Values estimated by a neural network for known or invented materials (not calculations)

BeAl2C2 [P3m1] by ML-DFT (r2SCAN) -> estimated band gap E_g 1.45 eV
Ca₂Ta₂O₇ (100) [Fd-3m]/Ca₄P₂Te (001) [I4/mmm] stack by ML-r²SCAN+rVV10 (remark: this method failed a lab check) -> separation work 1.25 J/m²
Zn₃RhY₄ [P4/mmm, no. 123] by ML-DFT (r2SCAN) -> bulk modulus 74 GPa
Cu (111) on MgF₂ (101) by ML-r²SCAN+rVV10 with HSE06 band edges -> Schottky barrier height for electrons 3.37 eV
HgZnSe2 [Pna21], at 300 K by ML-r²SCAN+rVV10 -> lattice contribution to thermal conductivity in the isotopically pure limit 0.73 W/m·K
IrCoMg [Cmcm, no. 63] by ML-DFT (PBEsol) -> G 75 GPa
Ni₂RhO₆Se [C2/c, no. 15] by ML-DFT (r2SCAN) -> bulk modulus 149 GPa
Ru₄RhZr₃(102) surface [I4/mmm, no. 139] by ML-DFT (r2SCAN) -> WF 3.91 eV
amorphous (SiO₂)₀.₇₈(La₂O₃)₀.₁₇₇(Al₂O₃)₀.₀₄₃ by ML-DFT (r2SCAN) (remark: a learned potential made the glass) -> estimated E_g including tail states 4.51 eV
NiOsS [P2₁/c, no. 14] by ML-r²SCAN+rVV10 -> bulk modulus 203 GPa
Ta₅C₄N(100) surface [I4/m, no. 87] by ML-DFT (r2SCAN) -> WF 3.53 eV
NbAs (001) [I4₁md] on top of SrO (100) [Fm-3m] by ML-r²SCAN+rVV10 with HSE06 band edges (remark: this method failed a lab check) -> Schottky barrier height for electrons 0.70 eV
amorphous (SiO₂)₀.₉(SrO)₀.₀₆(MgO)₀.₀₄ by ML-DFT (r2SCAN) (remark: a learned potential made the glass) -> energy of formation -2.94 eV/atom
amorphous Ga₃₀Sb₅Te₉Se₅₆ by ML-r²SCAN+D3 (remark: a learned potential made the glass) -> energy of formation -0.43 eV/atom
Ca2MgGa22O36 [Pccm], neutral O vacancy, O-rich by ML-r²SCAN+rVV10 -> defect formation enthalpy ΔH_f 4.54 eV
AlInGe4Sb2Te12 [P-31c] by ML-r²SCAN+rVV10 -> bulk modulus 26.8 GPa
HfLa₂SrO₆ [R3, no. 146] by ML-r²SCAN+U -> G 46.2 GPa
Hg₂MgSe₃ [Imm2, no. 44], Pd at the Mg position, at the allowed chemical potentials that minimize its formation energy by ML-r²SCAN+rVV10 with HSE06 band edges (remark: further charges may be stable) -> formation energy with the Fermi level at midgap 1.02 eV
Si in an hcp Co matrix (T = 600 K) by ML-DFT (r2SCAN) -> Gibbs free energy of grain boundary segregation -0.26 eV
AlSb/In0.5625Al0.4375As on InAs(001) by ML-HSE06 + spin-orbit coupling (remark: this method failed a lab check) -> conduction band step from the first layer to the second layer -0.84 eV
Fm-3m Al(110) on Pnma YScO3(001), fit 2 by ML-r²SCAN+rVV10 with HSE06 band edges (remark: this method failed a lab check) -> Schottky barrier height for electrons 2.54 eV
Al₆Ag₂Pd(010) surface [Immm, no. 71] by ML-DFT (r2SCAN) -> WF 4.51 eV
feldspar-type Ga₂SrSi₂O₈, Mg at the Ga position by ML-hybrid DFT (HSE06) (remark: further charges may be stable) -> E(-/0) - E_VBM 1.08 eV
amorphous Sb₂₃Te₃₀Se₄₇ by ML-r²SCAN+rVV10 (remark: a learned potential made the glass) -> tensile modulus 19.3 GPa
amorphous Hf₀.₄₃Al₀.₂₄Zr₀.₂₁W₀.₁₂O₁.₁₂₈N₀.₅₈₁ by ML-r²SCAN with HSE06's shift (remark: a learned potential made the glass; this method failed a lab check) -> estimated optical band gap (Tauc) 3.38 eV
HfInZnN₃ [P3m1, no. 156] by ML-DFT (r2SCAN) -> bulk modulus 182 GPa
Sr2Al2O5 [C2/m], interstitial Al, in the growth that favours it most by ML-r²SCAN with HSE06 band edges (remark: further charges may be stable) -> formation energy with the Fermi level at midgap 0.71 eV
Rb2Pu(BO3)2 [R-3m] by ML-r²SCAN+U -> bulk modulus 68 GPa
fluorine in copper at 500 K by ML-DFT (r2SCAN) -> Gibbs free energy of grain boundary segregation -0.97 eV
Yb₃Si₅ (10-10) [P-62m]/GaP (110) [F-43m] stack by ML-r²SCAN+rVV10 (remark: this method failed a lab check) -> separation work 1.51 J/m²
In0.25Al0.75Sb/In0.125Al0.875As0.375Sb0.625 on Al0.125Ga0.875Sb(001) by ML-HSE06 + spin-orbit coupling (remark: this method failed a lab check) -> valence band step from the second layer to the first layer 0.28 eV
Al₂InYO₆(010) surface [Pmn2₁, no. 31] by ML-DFT (r2SCAN) -> E_vac − E_VBM 6.85 eV